Machine-learning estimates, not calculations

formula  method  remark  work of separation [J/m^2]
Be (0001) on a wurtzite-structured BeO (11−20) substrate  estimated r2SCAN+rVV10  this method failed a lab check: a work of adhesion's change between two substrates  0.57
P4mm BaTiO3(210) on Cmc21 BaZnF4(010)  estimated r2SCAN+rVV10  -  0.8